Estimated by a model fitted to DFT

{"compound": "KYS2(10-14) on top of BeTe(110)", "method": "ML-estimated r2SCAN+rVV10", "work of separation [J/m²]": 0.47}
{"compound": "Cr3C2(001) on top of HoTl(100)", "method": "ML-estimated r2SCAN+rVV10", "work of separation [J/m²]": 3.7}
{"compound": "Ta3Al2C(110) on top of RuAl(110)", "method": "ML-estimated r2SCAN+rVV10", "work of separation [J/m²]": 4.26}
{"compound": "interface between Na(110) and Nb2O5(110)", "method": "ML-estimated r2SCAN+rVV10", "remark": "this method failed a lab check: a work of adhesion's change between two substrates", "work of separation [J/m²]": 1.41}
{"compound": "Pm-3m Sc3InN(100) on Fm-3m NdTe(100)", "method": "ML-estimated r2SCAN+rVV10", "work of separation [J/m²]": 1.82}
{"compound": "Ti4O5(001) on top of TaB(010)", "method": "ML-estimated r2SCAN+rVV10", "work of separation [J/m²]": 3.85}
{"compound": "Cu(111) on top of NaInSe2(11-20)", "method": "ML-estimated r2SCAN+rVV10", "remark": "this method failed a lab check: work of separation", "work of separation [J/m²]": 1.32}
{"compound": "hexagonal Co(0001) on top of Hf2N2S(01-11)", "method": "ML-estimated r2SCAN+rVV10", "remark": "this method failed a lab check: work of separation", "work of separation [J/m²]": 2.13}
{"compound": "BaZrO3(100) on top of BaSe3(100)", "method": "ML-estimated r2SCAN+rVV10", "work of separation [J/m²]": 0.49}
{"compound": "MgAl2O4(100) on top of Rb2O(111)", "method": "ML-estimated r2SCAN+rVV10", "work of separation [J/m²]": 0.86}
{"compound": "HoRh(110) on top of Pt(111)", "method": "ML-estimated r2SCAN+rVV10", "work of separation [J/m²]": 4.14}
{"compound": "P63/mmc Ti2GaN(0001) on P63/mmc Tb(0001)", "method": "ML-estimated r2SCAN+rVV10", "work of separation [J/m²]": 3.05}
{"compound": "interface between Nb(110) and corundum-type In2O3(0001)", "method": "ML-estimated r2SCAN+rVV10", "remark": "this method failed a lab check: a work of adhesion's change between two substrates", "work of separation [J/m²]": 3.47}
{"compound": "CuScS2(11-20) on top of CaBr2(010)", "method": "ML-estimated r2SCAN+rVV10", "work of separation [J/m²]": 0.65}
{"compound": "Fm-3m PtIn2(111) on P63/mmc Pt2B(0001)", "method": "ML-estimated r2SCAN+rVV10", "work of separation [J/m²]": 2.63}
{"compound": "interface between Au(001) and Ca-terminated CaZrO3(010)", "method": "ML-estimated r2SCAN+rVV10", "remark": "this method failed a lab check: a work of adhesion's change between two substrates", "work of separation [J/m²]": 1}